Within ML-r²SCAN with HSE06 band edges, AlGaN2 (000-1) contacted by Zr6FeAl2 (remark: this method failed a lab check) is found to have an n-type Schottky barrier of 1.35 eV.
InAlSb (In content 18.75%)/GaAsSb (Sb content 87.5%), coherently strained to (110)-oriented InAs was studied in ML-HSE06+SOC (remark: this method failed a lab check), where its Ev(In0.1875Al0.8125Sb) - Ev(GaAs0.125Sb0.875) equals -0.20 eV.
Within ML-r²SCAN+rVV10, amorphous 68WO3-32BaO (mol%) (remark: a learned potential made the glass) is found to have a ΔEf of -2.61 eV atom⁻¹.
Within ML-r2SCAN, Cu10ScLa [No. 47] is found to have a plasma energy of 4.73 eV.
Within ML-r2SCAN, Os3Y2La4Li3O18 [No. 2] is found to have a modulus of rigidity of 64 GPa.
The (010) facet of Zr2CaRb2CO4 [No. 60] was studied in ML-r²SCAN+rVV10, where its γ_surf equals 0.63 J m-2.
Ru2Ca3As4 [No. 12] was studied in ML-r2SCAN, where its modulus of rigidity equals 32.8 GPa.
Within ML-r²SCAN+rVV10, the Nb-terminated aluminium diboride-type NbB2 (0001)–Ca (001) interface (remark: this method failed a lab check) is found to have an interfacial cleavage energy of 2.10 J m-2.